Compound  Space group  System  Functional  Remark  Charge-state transition level (+/0) referenced to the VBM [eV]
CsNaPdTe2  #44  palladium interstitial  ML-HSE06  further charges may be stable  0.43
TaVO5  #14  interstitial hydrogen  ML-HSE06  further charges may be stable  3.06
B4C  #166  substitutional aluminum on the carbon site  ML-r2SCAN with HSE06 band edges  further charges may be stable  1.15
Li4GeO4  #63  substitutional niobium on the lithium site  ML-r2SCAN with HSE06 band edges  further charges may be stable  4.51